formula	functional	remark	change in threshold voltage [V]
a-SiO2/a-HfO2 interface with TaO_x interlayer	ML-r2SCAN meta-GGA	a learned potential made the glass; this method failed a lab check; the HfO2 is largely crystalline	-0.220
amorphous SiO2/HfO2 with a mixed-oxide dipole layer (50% B, 50% U)	ML-r2SCAN meta-GGA	a learned potential made the glass; this method failed a lab check; the HfO2 is largely crystalline	-0.282
amorphous SiO2/HfO2 with a mixed-oxide dipole layer (50% Ac, 50% Y)	ML-r2SCAN meta-GGA	a learned potential made the glass; this method failed a lab check; the HfO2 is largely crystalline	-0.519
amorphous SiO2/HfO2 with an oxide layer of 75% Zr and 25% Mo	ML-r2SCAN meta-GGA	a learned potential made the glass; this method failed a lab check; the HfO2 is largely crystalline	-0.143
amorphous SiO2/HfO2 with an oxide layer of 75% Mo and 25% Mg	ML-r2SCAN meta-GGA	a learned potential made the glass; this method failed a lab check; the HfO2 is largely crystalline	-0.246
amorphous SiO2/HfO2 with a mixed-oxide dipole layer (75% Eu, 25% Dy)	ML-r2SCAN meta-GGA	a learned potential made the glass; this method failed a lab check; the HfO2 is largely crystalline	-0.407
amorphous SiO2/HfO2 with an oxide layer of 75% Ho and 25% Dy	ML-r2SCAN meta-GGA	a learned potential made the glass; this method failed a lab check; the HfO2 is largely crystalline	-0.352
amorphous SiO2/HfO2 with a mixed-oxide dipole layer (75% Ac, 25% Pr)	ML-r2SCAN meta-GGA	a learned potential made the glass; this method failed a lab check; the HfO2 is largely crystalline	-0.604
amorphous SiO2/HfO2 with an oxide layer of 50% Ge and 50% V	ML-r2SCAN meta-GGA	a learned potential made the glass; this method failed a lab check; the HfO2 is largely crystalline	-0.179
amorphous SiO2/HfO2 with a mixed-oxide dipole layer (75% Y, 25% Lu)	ML-r2SCAN meta-GGA	a learned potential made the glass; this method failed a lab check; the HfO2 is largely crystalline	-0.348
amorphous SiO2/HfO2 with a mixed-oxide dipole layer (75% Tb, 25% Y)	ML-r2SCAN meta-GGA	a learned potential made the glass; this method failed a lab check; the HfO2 is largely crystalline	-0.409
amorphous SiO2/HfO2 with a mixed-oxide dipole layer (50% Be, 50% V)	ML-r2SCAN meta-GGA	a learned potential made the glass; this method failed a lab check; the HfO2 is largely crystalline	-0.007
a-SiO2/a-HfO2 interface with ScO_x interlayer	ML-r2SCAN meta-GGA	a learned potential made the glass; this method failed a lab check; the HfO2 is largely crystalline	-0.118
amorphous SiO2/HfO2 with a mixed-oxide dipole layer (75% Rb, 25% Ba)	ML-r2SCAN meta-GGA	a learned potential made the glass; this method failed a lab check; the HfO2 is largely crystalline	-2.050
amorphous SiO2/HfO2 with a mixed-oxide dipole layer (50% Lu, 50% Tl)	ML-r2SCAN meta-GGA	a learned potential made the glass; this method failed a lab check; the HfO2 is largely crystalline	-0.742